Machine-learning estimates for possibly hypothetical materials (not first-principles results):

| Crystal | Symmetry | System | Theory | Remark | Result |
|---|---|---|---|---|---|
| CrSi2 | I41/amd | (116) surface | ML-r²SCAN | - | surface energy 2.08 J/m2 |
| MnRh3Ge | Cmcm | (011) surface | ML-r²SCAN | - | work function 4.46 eV |
| amorphous Si72W28 oxide | - | - | ML-r²SCAN | a learned potential made the glass | static dielectric constant 5.21 |
| CaLaGa₄H₄ | P3̄m1 | - | ML-r²SCAN | - | shear modulus 41.0 GPa |
| Ca₂CuAu₃Zn₄ | P4̄m2 | - | ML-r²SCAN | - | shear modulus 14.9 GPa |
| a-GePTe (atomic ratio Ge:P:Te = 52:34:14) | - | - | ML-r²SCAN with HSE06's shift | a learned potential made the glass; this method failed a lab check | predicted Tauc gap 0.37 eV |
| RbTlH₂F₅ | P1̄ | - | ML-HSE06 | - | electronic permittivity 2.22 |
| ZrTi₃Hg₂S₆ | P2₁/m | - | ML-r²SCAN | - | predicted band gap 0.00 eV |